formula & method & remark & predicted optical band gap (Tauc) [eV] \\
\hline
amorphous Ti84La16 oxide & ML-r2SCAN with HSE06's shift & a learned potential made the glass; this method failed a lab check & 4.12 \\
amorphous Ti69Mg31 oxide & ML-r2SCAN with HSE06's shift & a learned potential made the glass; this method failed a lab check & 4.18 \\
amorphous Ga71Zr29 oxynitride with 30% N & ML-r2SCAN with HSE06's shift & a learned potential made the glass; this method failed a lab check & 3.42 \\
non-crystalline (WO3)0.612(SiO2)0.295(Bi2O3)0.093 & ML-r2SCAN with HSE06's shift & a learned potential made the glass; this method failed a lab check & 4.14 \\
amorphous Si10As4Se86 & ML-r2SCAN with HSE06's shift & a learned potential made the glass; this method failed a lab check & 1.59 \\
non-crystalline (SiO2)0.76(CaO)0.24 & ML-r2SCAN with HSE06's shift & a learned potential made the glass; this method failed a lab check & 6.74 \\
non-crystalline Si0.93Hf0.07O1.263N0.491 & ML-r2SCAN with HSE06's shift & a learned potential made the glass; this method failed a lab check & 4.87 \\
amorphous Hf54Mg37P9 oxide & ML-r2SCAN with HSE06's shift & a learned potential made the glass; this method failed a lab check & 5.70 \\
non-crystalline (B2O3)0.681(SiO2)0.138(ZrO2)0.138(Ta2O5)0.043 & ML-r2SCAN with HSE06's shift & a learned potential made the glass; this method failed a lab check & 5.94 \\
amorphous Ga26Zr6Te56Cu12 & ML-r2SCAN with HSE06's shift & a learned potential made the glass; this method failed a lab check & 0.95 \\
non-crystalline (SiO2)0.809(Na2O)0.133(P2O5)0.023(BaO)0.035 & ML-r2SCAN with HSE06's shift & a learned potential made the glass; this method failed a lab check & 6.39 \\
non-crystalline Hf0.57La0.43O0.714N0.714 & ML-r2SCAN with HSE06's shift & a learned potential made the glass; this method failed a lab check & 3.12 \\
non-crystalline Si4As11Sb20Te65 (at.%) & ML-r2SCAN with HSE06's shift & a learned potential made the glass; this method failed a lab check & 0.66 \\
non-crystalline (B2O3)0.527(HfO2)0.275(TiO2)0.198 & ML-r2SCAN with HSE06's shift & a learned potential made the glass; this method failed a lab check & 4.60 \\
non-crystalline (HfO2)0.742(P2O5)0.124(SiO2)0.135 & ML-r2SCAN with HSE06's shift & a learned potential made the glass; this method failed a lab check & 5.89 \\
non-crystalline (P2O5)0.71(Ga2O3)0.21(B2O3)0.08 & ML-r2SCAN with HSE06's shift & a learned potential made the glass; this method failed a lab check & 6.58 \\
non-crystalline (La2O3)0.869(HfO2)0.131 & ML-r2SCAN with HSE06's shift & a learned potential made the glass; this method failed a lab check & 4.92 \\
a-Sn57Mg43 (at.%) & ML-r2SCAN with HSE06's shift & a learned potential made the glass; this method failed a lab check & 1.14 \\
amorphous La79Zr21 oxide & ML-r2SCAN with HSE06's shift & a learned potential made the glass; this method failed a lab check & 5.05 \\
non-crystalline (La2O3)0.418(HfO2)0.34(ZrO2)0.241 & ML-r2SCAN with HSE06's shift & a learned potential made the glass; this method failed a lab check & 5.24 \\
amorphous Al50Si37Ca13 oxynitride with 13% N & ML-r2SCAN with HSE06's shift & a learned potential made the glass; this method failed a lab check & 5.66 \\
non-crystalline Al18P7Se75 (at.%) & ML-r2SCAN with HSE06's shift & a learned potential made the glass; this method failed a lab check & 1.59 \\
non-crystalline (ZnO)0.8(WO3)0.12(GeO2)0.08 & ML-r2SCAN with HSE06's shift & a learned potential made the glass; this method failed a lab check & 3.25 \\
amorphous Ta55N45 oxide & ML-r2SCAN with HSE06's shift & a learned potential made the glass; this method failed a lab check & 4.12 \\
non-crystalline Zr0.85Al0.15O1.283N0.428 & ML-r2SCAN with HSE06's shift & a learned potential made the glass; this method failed a lab check & 3.58 \\
non-crystalline Hf0.52Si0.33Al0.15O0.77N0.77 & ML-r2SCAN with HSE06's shift & a learned potential made the glass; this method failed a lab check & 3.77 \\
non-crystalline Si0.76Al0.13Ca0.11O1.217N0.406 & ML-r2SCAN with HSE06's shift & a learned potential made the glass; this method failed a lab check & 5.69 \\
non-crystalline (SiO2)0.465(SrO)0.372(Al2O3)0.163 & ML-r2SCAN with HSE06's shift & a learned potential made the glass; this method failed a lab check & 6.03 \\
non-crystalline (HfO2)0.548(Al2O3)0.19(ZrO2)0.262 & ML-r2SCAN with HSE06's shift & a learned potential made the glass; this method failed a lab check & 5.43 \\
non-crystalline Sb24Te29Se47 (at.%) & ML-r2SCAN with HSE06's shift & a learned potential made the glass; this method failed a lab check & 0.83 \\
amorphous Ti68Bi15Hf10Si7 oxide & ML-r2SCAN with HSE06's shift & a learned potential made the glass; this method failed a lab check & 3.91 \\
non-crystalline As43Te31S26 (at.%) & ML-r2SCAN with HSE06's shift & a learned potential made the glass; this method failed a lab check & 1.00 \\